Estimates for ideal, clean interfaces

Formula & Functional & Remark & Result \\
\hline
Cmcm YSi(001) on Fm-3m ScS(100) & ML-r2SCAN+rVV10 & - & work per unit area to separate the interface into two free surfaces 0.97 J m⁻² \\
TaP(001) (I4$_{1}$md) deposited on SrN$_{2}$O$_{6}$(100) (Pa-3) & ML-r2SCAN+rVV10 & this method failed a lab check: work of separation & work per unit area to separate the interface into two free surfaces 3.38 J m⁻² \\
interface between Sn(100) and Zr-ended Zr$_{2}$SnC(0001) & ML-r2SCAN+rVV10 & this method has passed no lab check, and failed one on pairs that react & reversible work per unit area to separate the interface into two free surfaces 3.22 J m⁻² \\
Bi$_{2}$Al$_{4}$O$_{9}$(100) (Pbam) deposited on RbGeI$_{3}$(110) (Pm-3m) & ML-r2SCAN+rVV10 & - & work per unit area to separate the interface into two free surfaces 0.8 J m⁻² \\
PtTe(0001) (R-3m) deposited on Ba$_{2}$BiSbO$_{6}$(0001) (R-3) & ML-r2SCAN+rVV10 & this method failed a lab check: work of separation & work per unit area to separate the interface into two free surfaces 0.39 J m⁻² \\
interface between Al$_{3}$Sc(111) and Ta$_{2}$O$_{5}$(100) & ML-r2SCAN+rVV10 & this method failed a lab check: a work of adhesion's change between two substrates & reversible work per unit area to separate the interface into two free surfaces 1.32 J m⁻² \\
CaF$_{2}$(110) (Fm-3m) deposited on Ba$_{2}$TiSi$_{2}$O$_{8}$(110) (P4bm) & ML-r2SCAN+rVV10 & - & work per unit area to separate the interface into two free surfaces 1.31 J m⁻² \\
Cmc21 SrBi2Ta2O9(110) on I-42d CuAlSe2(101) & ML-r2SCAN+rVV10 & - & work per unit area to separate the interface into two free surfaces 1.26 J m⁻² \\
RuO$_{2}$(101) (P4$_{2}$/mnm) deposited on FePt(001) (P4/mmm) & ML-r2SCAN+rVV10 & - & work per unit area to separate the interface into two free surfaces 3.61 J m⁻² \\
CuRhO$_{2}$(10-14) (R-3m) deposited on ZnS(110) (F-43m) & ML-r2SCAN+rVV10 & - & work per unit area to separate the interface into two free surfaces 1.05 J m⁻² \\
PrHg(110) (Pm-3m) deposited on Bi(01-12) (R-3m) & ML-r2SCAN+rVV10 & - & work per unit area to separate the interface into two free surfaces 1.43 J m⁻² \\
BaMg$_{2}$P$_{2}$(0001) (P-3m1) deposited on Ba$_{2}$CaWO$_{6}$(101) (I4/m) & ML-r2SCAN+rVV10 & - & work per unit area to separate the interface into two free surfaces 1.36 J m⁻² \\
Im-3m Na(110) on C2/m MgV2O6(001) & ML-r2SCAN+rVV10 & this method failed a lab check: work of separation & work per unit area to separate the interface into two free surfaces 1.11 J m⁻² \\
PtGe(001) (Pnma) deposited on MoO$_{2}$(100) (P2$_{1}$/c) & ML-r2SCAN+rVV10 & - & work per unit area to separate the interface into two free surfaces 1.08 J m⁻² \\
Fm-3m Co2MnSi(110) on R3c BiAlO3(11-20) & ML-r2SCAN+rVV10 & this method failed a lab check: work of separation & work per unit area to separate the interface into two free surfaces 1.83 J m⁻² \\
W$_{5}$Si$_{3}$(100) (I4/mcm) deposited on NbO(100) (Pm-3m) & ML-r2SCAN+rVV10 & - & work per unit area to separate the interface into two free surfaces 2.95 J m⁻² \\
Ti$_{5}$Si$_{3}$(10-11) (P6$_{3}$/mcm) deposited on Tb(10-10) (P6$_{3}$/mmc) & ML-r2SCAN+rVV10 & - & work per unit area to separate the interface into two free surfaces 2.82 J m⁻² \\
Fm-3m Co2FeGa(100) on Fm-3m Co2MnSi(110) & ML-r2SCAN+rVV10 & - & work per unit area to separate the interface into two free surfaces 4.36 J m⁻² \\
Nb$_{3}$Pt(110) (Pm-3n) deposited on MnO$_{2}$(100) (P4$_{2}$/mnm) & ML-r2SCAN+rVV10 & this method failed a lab check: work of separation & work per unit area to separate the interface into two free surfaces 4.26 J m⁻² \\
PbTiO$_{3}$(100) (Pm-3m) deposited on Sr$_{3}$Ti$_{2}$O$_{7}$(001) (I4/mmm) & ML-r2SCAN+rVV10 & - & work per unit area to separate the interface into two free surfaces 2.81 J m⁻² \\
P63/mmc Tm(0001) on Pnma Sr2Si(100) & ML-r2SCAN+rVV10 & this method failed a lab check: work of separation & work per unit area to separate the interface into two free surfaces 1.3 J m⁻² \\
interface between Au(001) and TiSi(001) & ML-r2SCAN+rVV10 & this method has passed no lab check, and failed one on pairs that react & reversible work per unit area to separate the interface into two free surfaces 2.73 J m⁻² \\
LaSb(100) (Fm-3m) deposited on RbIO$_{3}$(11-20) (R3m) & ML-r2SCAN+rVV10 & this method failed a lab check: work of separation & work per unit area to separate the interface into two free surfaces 0.81 J m⁻² \\
I41md NbAs(103) on Im-3m Ta(110) & ML-r2SCAN+rVV10 & - & work per unit area to separate the interface into two free surfaces 3.92 J m⁻² \\